Machine-learning estimates, not calculations

- ZrN(001)/Cd(0001) interface: ML-predicted r2SCAN+rVV10 (remark: this method has passed no lab check, and failed one on pairs that react) work of separation 1.34 J m⁻²
- Fm-3m Ag(110) on I4/mmm SrGa4(112): ML-predicted r2SCAN+rVV10 work of separation 1.6 J m⁻²
- trigonal AlPO₄(101̄0)/rhombohedral ZnPtF₆(011̄2) stack: ML-predicted r2SCAN+rVV10 work of separation 1.06 J m⁻²
- N-terminated Ti₃AlN(001)/Ni(001) interface: ML-predicted r2SCAN+rVV10 (remark: this method has passed no lab check, and failed one on pairs that react) work of separation 4.01 J m⁻²
- hexagonal TiSe(101̄0)/cubic CdO(100) stack: ML-predicted r2SCAN+rVV10 (remark: this method failed a lab check: work of separation) work of separation 0.49 J m⁻²
- tetragonal Sr₄As₂O(101)/orthorhombic PbO(100) stack: ML-predicted r2SCAN+rVV10 work of separation 0.56 J m⁻²
- Cc Cu2SiS3(010) on F-43m SiC(110): ML-predicted r2SCAN+rVV10 work of separation 1.73 J m⁻²
- tetragonal V₅Si₃(101)/orthorhombic V₂C(010) stack: ML-predicted r2SCAN+rVV10 work of separation 5.42 J m⁻²
- orthorhombic PdGe(101)/rhombohedral KSmS₂(0001) stack: ML-predicted r2SCAN+rVV10 (remark: this method failed a lab check: work of separation) work of separation 0.33 J m⁻²
- orthorhombic TiGe₂(111)/cubic SrTiO₃(100) stack: ML-predicted r2SCAN+rVV10 (remark: this method failed a lab check: work of separation) work of separation 0.87 J m⁻²
- Pm-3m ZrRh3(110) on P-3m1 MgBr2(0001): ML-predicted r2SCAN+rVV10 (remark: this method failed a lab check: work of separation) work of separation 0.63 J m⁻²
- trigonal Sb₂Te(0001)/tetragonal TaO₂(110) stack: ML-predicted r2SCAN+rVV10 work of separation 0.66 J m⁻²